Estimates, from a fitted model

For each compound: ML-estimated thermal conductivity [W/(m K)]; ML-estimated bulk modulus [GPa]; ML-estimated Young modulus [GPa]
Zn0.91Be0.09Se (F-43m) is 5.8 67 79
Rb4Si9O20 is 2.74 80 133
Al0.72Ga0.28P is 27.0 90 126
Nb4GeTe4 (Pbam) is 1.25 56 84
NaZnFe4B3O12 is 5.2 160 161
Cu0.616Tl0.264Ag0.1InTe2 is 1.04 32 42.1
CdTe0.9S0.1 is 2.13 43 38.9
TaSb0.0415As0.7885 is 6.1 140 197